Estimates from a network trained on simulations (not calculations).

| Crystal | Symmetry | System | Theory | Remark | Result |
|---|---|---|---|---|---|
| SrCaMg2Ti4O12 | P3, No. 143 | - | ML-r²SCAN | - | electron effective mass 3.4 mₑ |
| Ti(0001) on MgTiO3(10−14) (ilmenite structure) | - | - | ML-r2SCAN+rVV10 with HSE06 band edges | - | electron barrier height 0.75 eV |
| junction between InxAl1−xP (x = 0.3125) and AlxGa1−xAs (x = 0.1875), (001) orientation, at the in-plane lattice constant of AlP0.8125Sb0.1875 | - | - | ML-HSE06 with spin–orbit coupling | this method failed a lab check | valence band offset (In0.3125Al0.6875P relative to Al0.1875Ga0.8125As) -0.80 eV |
| YCuMg4 | Pmma | - | ML-r²SCAN | - | predicted band gap 0.00 eV |
| Ba9Bi2Te6 | Cmcm, No. 63 | - | ML-r2SCAN+rVV10 | - | formation energy per atom -1.81 eV atom⁻¹ |
| Na5RhO4 (10-1) surface | C2/m, No. 12 | - | ML-r²SCAN | - | IP 2.44 eV |
| amorphous Se74Mg26 oxynitride with 32% N | - | - | ML-r²SCAN | a learned potential made the glass | formation energy per atom -1.38 eV atom⁻¹ |
| Ta | Im-3m, No. 229 | dilute Al solute | ML-r²SCAN | - | solution energy referenced to the solute's elemental chemical potential -0.41 eV |
| interface between BeCu and Si(111), with segregated Ir | - | - | ML-r2SCAN with HSE06 band edges | this method failed a lab check | electron barrier height 0.57 eV |
| ZnSc2Te4 | I-4 | - | ML-r2SCAN+rVV10 | - | valence-band hole effective mass 0.80 mₑ |
| rock-salt NbN(100) deposited on CeO2(110) | - | - | ML-r2SCAN+rVV10 with HSE06 band edges | this method failed a lab check | electron barrier height 0.79 eV |
| Pnma Ca2Sn(001) on F-43m ErNiSb(110) | - | - | ML-r2SCAN+rVV10 with HSE06 band edges | 4f levels left out | valence band offset (Ca2Sn relative to ErNiSb) 0.19 eV |
| interface between Nb3Ga and c-BN(110) | - | - | ML-r²SCAN | - | interface energy 3.34 J/m² |
| TlLaBi2S6 | P21/c, No. 14 | - | ML-r2SCAN+rVV10 | - | shear modulus μ 20.7 GPa |
| Ti alloyed with Tl (T = 650 K) | - | - | ML-r²SCAN | - | free energy change per solute atom on segregation from the bulk to grain boundaries -0.33 eV |
| Zn3O2 | P3m1 | neutral Zn vacancy, Zn-rich | ML-r²SCAN | - | E_f 0.71 eV |
| C7H8O9PbS (01-1) surface | P-1, No. 2 | from the bulk band edges | ML-r²SCAN | - | IP 6.39 eV |
| a-Se-Sb-Ge-Si (27 at.% Sb, 5 at.% Ge and 5 at.% Si, balance Se) | - | - | ML-r2SCAN+D3 | a learned potential made the glass | formation energy per atom -0.22 eV atom⁻¹ |
| MgF2(101)–V(110) interface | - | - | ML-r2SCAN+rVV10 with HSE06 band edges | - | electron barrier height 2.78 eV |
| Cs3TaSe4 | Pnma, No. 62 | neutral V_Se, Se-rich growth conditions | ML-r2SCAN+rVV10 | - | E_f 3.93 eV |
| Nd6Ga2O11 (10-13) surface | P63/mmc, No. 194 | - | ML-r²SCAN | 4f levels left out | IP 4.28 eV |
| LaAgOS | P4/nmm, No. 129 | - | ML-HSE06 | - | optical dielectric constant 5.84 |
| Hf12O23 | P1, No. 1 | - | ML-HSE06 | - | predicted band gap 2.65 eV |
| Ac2CuInO5 | Pnma, No. 62 | - | ML-r2SCAN+rVV10 | - | low-frequency dielectric constant 19.1 |
| Nb2Rh5 (010) surface | Cmmm, No. 65 | - | ML-LDA | - | electron work function 4.91 eV |
| Fe13Co8Ni6Ge3B2C6 | I4/mmm | - | ML-r²SCAN | - | formation energy per atom 0.01 eV atom⁻¹ |
| a-Te-As-Ge-S (22 at.% As, 12 at.% Ge and 10 at.% S, balance Te) | - | - | an ML model of a learned potential | - | dens. 5.02 g cm⁻³ |
| a-IGTO (In:Sn:Ga = 45:38:17) | - | - | ML-r²SCAN | a learned potential made the glass | static dielectric constant 15.0 |
| SrPt3Au9 | C2/m, No. 12 | - | ML-r²SCAN | - | bulk resistivity at room temperature 12.9 μΩ-cm |
| AgHg2GaTe4 | I-42m | - | ML-r²SCAN | - | valence-band hole effective mass 0.47 mₑ |
| amorphous Ga48Al25Zn14Hf13 oxide | - | - | ML-r2SCAN+rVV10 | a learned potential made the glass | Young's modulus 122 GPa |
| amorphous As44Hf12Se25Te19 | - | - | ML-r2SCAN with HSE06's shift | a learned potential made the glass; this method failed a lab check | predicted Tauc band gap 1.12 eV |